* CrVO4-type FeVO$_{4}$: ML-r²SCAN+U and HSE06 static dielectric constant κ 14.6